{"formula": "RbSn2Br5", "sg": "I4/mcm", "case": "(102) surface", "xc": "ML-r2SCAN meta-GGA", "ionization potential [eV]": 6.26}
{"formula": "BaTa2Si4O14", "sg": "Pc", "case": "Mn_Ba center", "xc": "ML-r2SCAN with HSE06 band edges", "remark": "further charges may be stable", "transition level above valence band (0/-1) [eV]": 4.65}